At the ML-HSE06 + SOC level, AlP₀.₃₇₅As₀.₆₂₅/Al₀.₆₈₇₅Ga₀.₃₁₂₅As₀.₇₅Sb₀.₂₅ on a (001) InP substrate (remark: this method failed a lab check) shows a VBM of the first layer relative to the second layer of -0.44 eV.

According to ML-HSE06 + SOC, Si₀.₁₂₅Ge₀.₈₇₅/Si₀.₆₈₇₅Ge₀.₁₈₇₅Sn₀.₁₂₅ on a (001) InP substrate (remark: this method failed a lab check) has a VBM of the first layer relative to the second layer of 0.30 eV.

At the ML-HSE06 + SOC level, Si₀.₅Ge₀.₅/In₀.₃₁₂₅Al₀.₆₈₇₅P on a (001) GaAs substrate (remark: this method failed a lab check) shows a VBM of the first layer relative to the second layer of 0.99 eV.

According to ML-HSE06 + SOC, In0.875Ga0.125As/AlAs0.75Sb0.25 on InP(001) (remark: this method failed a lab check) has a VBM of the first layer relative to the second layer of 0.27 eV.

At the ML-HSE06 + SOC level, In₀.₈₇₅Ga₀.₁₂₅As/Al₀.₈₁₂₅Ga₀.₁₈₇₅As on a (001) InP substrate (remark: this method failed a lab check) shows a VBM of the first layer relative to the second layer of 0.39 eV.

At the ML-HSE06 + SOC level, Si₀.₇₅Ge₀.₂₅/Si₀.₆₅₆₂₅Ge₀.₃₄₃₇₅ on a (001) Ge₀.₉Sn₀.₁ substrate (remark: this method failed a lab check) shows a VBM of the first layer relative to the second layer of -0.05 eV.

According to ML-HSE06 + SOC, Al₀.₆₈₇₅Ga₀.₃₁₂₅As/Al₀.₆₈₇₅Ga₀.₃₁₂₅As₀.₇₅Sb₀.₂₅ on a (001) MgS₀.₁₂₅Te₀.₈₇₅ substrate (remark: this method failed a lab check) has a VBM of the first layer relative to the second layer of -0.14 eV.

At the ML-HSE06 + SOC level, InAs/AlAs₀.₆₈₇₅Sb₀.₃₁₂₅ on a (110) GaSb substrate (remark: this method failed a lab check) shows a VBM of the first layer relative to the second layer of -0.01 eV.

At the ML-HSE06 + SOC level, In₀.₀₆₂₅Al₀.₉₃₇₅P/Al₀.₃₇₅Ga₀.₆₂₅As₀.₂₅P₀.₇₅ on a (001) GaAs substrate (remark: this method failed a lab check) shows a VBM of the first layer relative to the second layer of -0.45 eV.

According to ML-HSE06 + SOC, In₀.₅Ga₀.₅Sb/Al₀.₈₇₅Ga₀.₁₂₅Sb on a (001) InP substrate (remark: this method failed a lab check) has a VBM of the first layer relative to the second layer of 0.56 eV.

According to ML-HSE06 + SOC, Sn/Si₀.₀₃₁₂₅Ge₀.₉₆₈₇₅ on a (001) Si₀.₂₅Ge₀.₇₅ substrate (remark: this method failed a lab check) has a VBM of the first layer relative to the second layer of 0.17 eV.

At the ML-HSE06 + SOC level, In₀.₆₂₅Ga₀.₃₇₅As/Al₀.₆₈₇₅Ga₀.₃₁₂₅Sb on a (110) GaAs substrate (remark: this method failed a lab check) shows a VBM of the first layer relative to the second layer of -0.62 eV.

At the ML-HSE06 + SOC level, CdSe/Hg0.625Cd0.375S0.75Se0.25 on Zn0.25Cd0.75Se(001) (remark: this method failed a lab check) shows a VBM of the first layer relative to the second layer of -0.01 eV.

According to ML-HSE06 + SOC, GaAs₀.₁₈₇₅P₀.₈₁₂₅/AlP on a (001) GaAs substrate (remark: this method failed a lab check) has a VBM of the first layer relative to the second layer of 0.69 eV.

At the ML-HSE06 + SOC level, GaAs0.4375Sb0.5625/In0.375Al0.625As0.5Sb0.5 on In0.0625Al0.9375Sb(001) (remark: this method failed a lab check) shows a VBM of the first layer relative to the second layer of 0.42 eV.

According to ML-HSE06 + SOC, In₀.₅Al₀.₅As₀.₅₆₂₅P₀.₄₃₇₅/AlAs₀.₈₁₂₅Sb₀.₁₈₇₅ on a (001) AlAs₀.₅₆₂₅Sb₀.₄₃₇₅ substrate (remark: this method failed a lab check) has a VBM of the first layer relative to the second layer of -0.18 eV.

According to ML-HSE06 + SOC, Si₀.₀₆₂₅Ge₀.₉₃₇₅/Si on a (001) Si₀.₆₈₇₅Ge₀.₃₁₂₅ substrate (remark: this method failed a lab check) has a VBM of the first layer relative to the second layer of 0.83 eV.

According to ML-HSE06 + SOC, Al₀.₃₇₅Ga₀.₆₂₅As₀.₂₅Sb₀.₇₅/In₀.₆₂₅Al₀.₃₇₅As₀.₇₅Sb₀.₂₅ on a (001) In₀.₃₇₅Al₀.₆₂₅As substrate (remark: this method failed a lab check) has a VBM of the first layer relative to the second layer of 0.31 eV.

At the ML-HSE06 + SOC level, ZnSe₀.₂₅Te₀.₇₅/Zn₀.₇₅Mg₀.₂₅S₀.₁₂₅Te₀.₈₇₅ on a (110) InP substrate (remark: this method failed a lab check) shows a VBM of the first layer relative to the second layer of 0.05 eV.

According to ML-HSE06 + SOC, Al₀.₉₃₇₅Ga₀.₀₆₂₅As₀.₃₁₂₅P₀.₆₈₇₅/Al₀.₀₆₂₅Ga₀.₉₃₇₅As₀.₈₇₅P₀.₁₂₅ on a (001) In₀.₁₂₅Ga₀.₈₇₅As substrate (remark: this method failed a lab check) has a VBM of the first layer relative to the second layer of -0.66 eV.

At the ML-HSE06 + SOC level, InP/In₀.₅Al₀.₅As₀.₇₅Sb₀.₂₅ on a (001) In₀.₇₅Al₀.₂₅As substrate (remark: this method failed a lab check) shows a VBM of the first layer relative to the second layer of -0.39 eV.

According to ML-HSE06 + SOC, In₀.₆₈₇₅Ga₀.₃₁₂₅P/In₀.₈₁₂₅Al₀.₁₈₇₅As on a (110) InAs substrate (remark: this method failed a lab check) has a VBM of the first layer relative to the second layer of -0.09 eV.

At the ML-HSE06 + SOC level, Cd0.9375Mg0.0625S/In0.875Ga0.125As on InP(001) (remark: this method failed a lab check) shows a VBM of the first layer relative to the second layer of -1.49 eV.

According to ML-HSE06 + SOC, In₀.₁₂₅Al₀.₈₇₅As₀.₃₁₂₅Sb₀.₆₈₇₅/In₀.₆₈₇₅Al₀.₃₁₂₅As₀.₃₇₅P₀.₆₂₅ on a (110) InP substrate (remark: this method failed a lab check) has a VBM of the first layer relative to the second layer of 0.73 eV.